# Predictions of a model fitted to DFT for known or invented materials (not first-principles results)

VFeO₄ (P1̄) was studied in ML-r2SCAN, where its electronic permittivity by r2SCAN equals 5.4. Within ML-r2SCAN+U, La2Mo3O12 (C2/c) is found to have an electronic permittivity of 3.8. Zn₃K₂F₈ (C2/m) was studied in ML-r2SCAN, where its electronic permittivity equals 2.1. Within ML-HSE06, HoKP₄O₁₂ (C2/c) is found to have an electronic permittivity of 2.5. Cs3RbK4Cl8 (P-3m1) was studied in ML-HSEsol, where its electronic permittivity equals 2.3. Within ML-HSE06, ZnMgSrP₂ (P3m1) is found to have an electronic permittivity of 8. Within ML-HSE06, RuBa₄O₆ (R3̄c) is found to have an electronic permittivity of 4.4. Al₂NdS₄ (P4/nnc) was studied in ML-r2SCAN, where its electronic permittivity by r2SCAN equals 5.4. HfMnSe₃ (Ama2) was studied in ML-r2SCAN, where its electronic permittivity by r2SCAN equals 9. Within ML-r2SCAN, TlIn₃GeSiAs₄ (P1) is found to have an electronic permittivity by r2SCAN of 16. ZrAgKTe₃ (P2₁/m) was studied in ML-r2SCAN, where its electronic permittivity by r2SCAN equals 9. Within ML-HSE06, HgMgO2 (R-3m) is found to have an electronic permittivity of 4.3. Within ML-r2SCAN and HSE06, K2Cu(NO3)4 (P1) is found to have an electronic permittivity of 2.2. SnMnLi₂Se₄ (Pc) was studied in ML-r2SCANh, where its electronic permittivity equals 5.0. Within ML-r2SCAN, Al₂MgSe₄ (P4̄2m) is found to have an electronic permittivity of 5.0. Within ML-r2SCAN, InKO₂ (R3̄c) is found to have an electronic permittivity of 3.6. K2Li2GeS4 (Fddd) was studied in ML-r2SCAN, where its electronic permittivity by r2SCAN equals 3.6. BaO₃ (Aea2) was studied in ML-HSE06, where its electronic permittivity equals 2.8. Within ML-HSE06, SrAgSbPd₄S₆O₃ (P1̄) is found to have an electronic permittivity of 8. Er₄Ba₄RbCs₃Se₁₂ (C2/m) was studied in ML-r2SCAN and r2SCAN+rVV10, where its electronic permittivity equals 4.9. Within ML-r2SCAN, NaScO2 (R-3m) is found to have an electronic permittivity by r2SCAN of 3.5. Ga2Se5 (Cc) was studied in ML-r2SCAN and r2SCAN+rVV10, where its electronic permittivity equals 7.9. Within ML-HSE06, SnCa₂ON₂ (P4₂/m) is found to have an electronic permittivity of 4.5. Within ML-HSE06, Bi₆GaYO₁₂ (Cmc2₁) is found to have an electronic permittivity of 5.2. Within ML-r2SCAN, ThYbB₁₂H₁₄ (C222₁) is found to have an electronic permittivity of 5.2. WGa₂Zn₂O₇ (Imma) was studied in ML-r2SCAN, where its electronic permittivity equals 4.8. Within ML-r2SCAN, SnSc₂ZnN₄ (I4̄) is found to have an electronic permittivity by r2SCAN of 6.3. Within ML-HSE06, FeInZnSe₄ (I4̄) is found to have an electronic permittivity of 7.1. Within ML-r2SCAN and HSE06, BiCrTi₃KO₁₀ (Pma2) is found to have an electronic permittivity of 5.0. Cs₂Ga₂Te₆O₁₆ (P1̄) was studied in ML-r2SCAN, where its electronic permittivity equals 3.6. Within ML-r2SCAN, Fe₄CaSrB₄O₁₄ (Cmcm) is found to have an electronic permittivity of 4.2. NbAg3Se2S2 (P21/m) was studied in ML-HSE06, where its electronic permittivity equals 5.3.